Surrogate-model predictions

crystal & symmetry & case & theory & result \\
\hline
monoclinic hafnium oxide & - & (Na_Hf + Lu_Hf) complex & ML-predicted HSE06 & binding energy (positive if they attract) (between neutral defects) 0.88 eV \\
wurtzite AlN & P63mc & C on Al's site next to La on Al's site & surrogate HSE06 & binding energy (positive if they attract) (C_Al(+1) + La_Al(0) → C_Al–La_Al(+1)) 0.82 eV \\
beta-gallium oxide & - & (C_Ga + Be_Ga) complex & surrogate HSE06 & binding energy (positive if they attract) (Be_Ga(0) + C_Ga(+1) → Be_Ga–C_Ga(+1)) 0.66 eV \\
3C-silicon carbide & F4̄3m & (Ba_C + Al_C) complex & estimated HSE06 & binding energy (positive if they attract) (Al_C(0) + Ba_C(+2) → Al_C–Ba_C(+2)) 1.29 eV \\
wurtzite GaN & P63mc & F on N's site next to S on N's site & ML-estimated HSE06 & binding energy (positive if they attract) (F_N(0) + S_N(+1) → F_N–S_N(+1)) 0.69 eV \\
HfZrO4 & Pc & Re on Zr's site next to a vacancy of O, an ordered alloy & ML-predicted HSE06 & binding energy (positive if they attract) (Fermi level at the conduction band's bottom) 0.59 eV \\
silicon & - & (Coᵢ + Coᵢ) complex & surrogate HSE06 & binding energy (positive if they attract) (Co_i(0) + Co_i(+1) → Co_i–Co_i(+1)) 0.2 eV \\
beta-silicon nitride & - & (Lu_Si + B_Si) complex & ML-predicted HSE06 & binding energy (positive if they attract) (B_Si(0) + Lu_Si(-1) → B_Si–Lu_Si(-1)) 0.9 eV \\